rhombohedral CaSi(BS3)2 (space group No. 148), S_i, in the growth environment that most promotes this defect | ML-r2SCAN with HSE06 band edges (remark: further charges may be stable) | ΔHf (EF = E_VBM + Eg/2): 1.2 eV
monoclinic CaYAgTe3 (space group No. 11), Ca_Y, in the growth environment that most promotes this defect | ML-r2SCAN+rVV10 with HSE06 band edges (remark: further charges may be stable) | ΔHf (EF = E_VBM + Eg/2): 0.1 eV
triclinic Cu2ZnSnSeS3 (space group No. 1), Pt_Zn, in the growth environment that most promotes this defect | ML-r2SCAN with HSE06 band edges (remark: further charges may be stable) | ΔHf (EF = E_VBM + Eg/2): 1.7 eV
monoclinic GaAl7N8 (space group No. 8), Ni_Al | an ML model of the study of a defect (r2SCAN, against HSE06's band edges) (remark: further charges may be stable) | defect formation energy (DFE) with EF at the center of the band gap, under defect-favoring growth conditions: 3.2 eV
trigonal SrLi2GeS4 (space group No. 154), Ge_Li, in the growth environment that most promotes this defect | ML-r2SCAN with HSE06 band edges (remark: further charges may be stable) | ΔHf (EF = E_VBM + Eg/2): 1.1 eV
monoclinic MgBe2S3 (space group No. 9), Li_Mg | an ML model of the study of a defect (r2SCAN, against HSE06's band edges, with one trapped carrier's self-interaction removed) (remark: further charges may be stable) | defect formation energy (DFE) with EF at the center of the band gap, under defect-favoring growth conditions: -0.2 eV
BaAgP (space group P-62m), Ag on Ba's site, in the growth that favours it most | ML-r2SCAN with HSE06 band edges (remark: further charges may be stable) | ΔHf (EF = E_VBM + Eg/2): 1.2 eV
Lu2ZrO5 (space group C2/c), Cl on O's site, in the growth that favours it most | ML-r2SCAN with HSE06 band edges (remark: further charges may be stable) | ΔHf (EF = E_VBM + Eg/2): 0.1 eV
CaZrS3 (space group Pnma), Co on Zr's site, in the growth that favours it most | ML-r2SCAN with HSE06 band edges (remark: further charges may be stable) | ΔHf (EF = E_VBM + Eg/2): 1.7 eV
rhombohedral Si19Te8 (space group No. 161), F_Te | an ML model of the study of a defect (r2SCAN, against HSE06's band edges) (remark: further charges may be stable) | defect formation energy (DFE) with EF at the center of the band gap, under defect-favoring growth conditions: 1.7 eV
orthorhombic Cu3(BO3)2 (space group No. 58), F_O, in the growth environment that most promotes this defect | ML-r2SCAN with HSE06 band edges (remark: further charges may be stable) | ΔHf (EF = E_VBM + Eg/2): 0.9 eV
tetragonal Ga2GeSe (space group No. 122), Mn_Ga, in the growth environment that most promotes this defect | ML-r2SCAN with HSE06 band edges (remark: further charges may be stable) | ΔHf (EF = E_VBM + Eg/2): 1.2 eV
Na8Sm7GdS16 (space group R-3m), Na on Sm's site, in the growth that favours it most | ML-r2SCAN+rVV10 with HSE06 band edges (remark: further charges may be stable) | ΔHf (EF = E_VBM + Eg/2): 0.3 eV
Cu2HgSiTe4 (space group I-42m), Ni on Cu's site, in the growth that favours it most | ML-r2SCAN+rVV10 with HSE06 band edges (remark: further charges may be stable) | ΔHf (EF = E_VBM + Eg/2): 1.1 eV
triclinic Ag2CdBe3Ga2S8 (space group No. 1), Pt_Be, in the growth environment that most promotes this defect | ML-r2SCAN with HSE06 band edges (remark: further charges may be stable) | ΔHf (EF = E_VBM + Eg/2): 1.9 eV
orthorhombic BaAl2Te4 (space group No. 70), Mg_Al | an ML model of the study of a defect (r2SCAN+rVV10, against HSE06's band edges) (remark: further charges may be stable) | defect formation energy (DFE) with EF at the center of the band gap, under defect-favoring growth conditions: 0.2 eV
tetragonal LiGaS2 (space group No. 122), S_Ga, in the growth environment that most promotes this defect | ML-r2SCAN+rVV10 with HSE06 band edges (remark: further charges may be stable) | ΔHf (EF = E_VBM + Eg/2): 2.5 eV
monoclinic Cu3PSe3S (space group No. 8), Mg_Cu, in the growth environment that most promotes this defect | ML-r2SCAN with HSE06 band edges (remark: further charges may be stable) | ΔHf (EF = E_VBM + Eg/2): 1.1 eV
rhombohedral La3YO6 (space group No. 148), P_i | an ML model of the study of a defect (r2SCAN, against HSE06's band edges) (remark: further charges may be stable) | defect formation energy (DFE) with EF at the center of the band gap, under defect-favoring growth conditions: 2.1 eV
monoclinic YWN3 (space group No. 15), Ti_W | an ML model of the study of a defect (r2SCAN, against HSE06's band edges) (remark: further charges may be stable) | defect formation energy (DFE) with EF at the center of the band gap, under defect-favoring growth conditions: 2.7 eV
rhombohedral NaSmS2 (space group No. 166), Na_Sm, in the growth environment that most promotes this defect | ML-r2SCAN+rVV10 with HSE06 band edges (remark: further charges may be stable) | ΔHf (EF = E_VBM + Eg/2): 0.3 eV
tetragonal Cu2BeSiS4 (space group No. 121), Al_Be, in the growth environment that most promotes this defect | ML-r2SCAN with HSE06 band edges (remark: further charges may be stable) | ΔHf (EF = E_VBM + Eg/2): 1.0 eV
hexagonal YF3 (space group No. 176), S_F, in the growth environment that most promotes this defect | ML-r2SCAN with HSE06 band edges (remark: further charges may be stable) | ΔHf (EF = E_VBM + Eg/2): 2.5 eV
hexagonal BaGeSi3O9 (space group No. 188), Na_i | an ML model of the study of a defect (r2SCAN, against HSE06's band edges, with one trapped carrier's self-interaction removed) (remark: further charges may be stable) | defect formation energy (DFE) with EF at the center of the band gap, under defect-favoring growth conditions: 0.5 eV